Learned estimates of DFT results

When triclinic C6H9N3S in P-1 is calculated with ML-r2SCAN, the electron effective mass m* is 4.3 m₀.

We ran ML-r2SCAN on monoclinic Ag24KRb7S16 in C2/m and found that its high-frequency dielectric constant ε∞ is 6.51.

When monoclinic GaO12Rb9Si3 in Pm is calculated with ML-r2SCAN, the shear elastic modulus is 18.0 GPa.

When amorphous SiO2/HfO2 with a mixed-oxide dipole layer (50% Be, 50% Ho) is calculated with ML-r2SCAN (remark: a learned potential made the glass; this method failed a lab check; the HfO2 is largely crystalline), the threshold voltage shift ΔVth is -0.183 V.